K3W2Si2N8 (P-4, No. 81) | ML-r2SCAN | Im ε_inter at ħω = 0.5 eV 1.9